ML-r²SCAN gives a neutral Ni vacancy in Ni2SiO4 (R-3) (Ni-rich) a defect formation energy of 4.29 eV.
ML-r²SCAN gives the V_Ga^× defect in Au3Ga4Pb2Sn (P-4m2) (Ga-rich) a defect formation energy of 0.33 eV.
ML-r²SCAN gives the V_In^× defect in Gd16In16Pt15 (I-43m) (In-rich) a defect formation energy of 2.00 eV.
ML-r2SCAN+rVV10 gives a neutral Sb vacancy in Sb4Te3S3 (Cm) (Sb-rich) a defect formation energy of 1.18 eV.
ML-r²SCAN gives the V_Al^× defect in Al2O9Y4 (P21/c) (Al-rich) a defect formation energy of 11.42 eV.
ML-r²SCAN predicts that the V_O^× defect in AsCuLi2O4 (P1) (O-rich) has a defect formation energy of 2.48 eV.
ML-r²SCAN predicts that the V_Au^× defect in AuCuMnRu (F-43m) (Au-rich) has a defect formation energy of 1.43 eV.
ML-r²SCAN gives the V_O^× defect in B10Ca5O30Sn4Ti (P-1) (O-rich) a defect formation energy of 4.35 eV.
ML-r²SCAN gives the v_Mg^× defect in MgV (Pm-3m) (Mg-rich) a defect formation energy of 1.37 eV.
ML-r²SCAN gives a neutral Se vacancy in PdSbSe (P213) (Se-rich) a defect formation energy of 1.72 eV.
ML-r²SCAN gives the V_La^× defect in La2Pd17Sr5 (P3m1) (La-rich) a defect formation energy of 4.11 eV.
ML-r²SCAN predicts that the V_Zn^× defect in Ba3Pd2Zn3 (Cmcm) (Zn-rich) has a defect formation energy of 0.53 eV.
ML-r²SCAN predicts that a neutral O vacancy in Ca4Th2Cu2AgO12 (I4/mmm) (O-rich) has a defect formation energy of 1.09 eV.
ML-r²SCAN predicts that the V_Sr^× defect in Ba6CeF14N2Na2Sr (I-4m2) (Sr-rich) has a defect formation energy of 5.80 eV.
ML-r2SCAN+rVV10 gives a neutral S vacancy in Ag2BaSnTe2S2 (C2) (S-rich) a defect formation energy of 1.61 eV.
ML-r²SCAN gives the V_S^× defect in AsS2Sn (P63/mmc) (S-rich) a defect formation energy of 0.78 eV.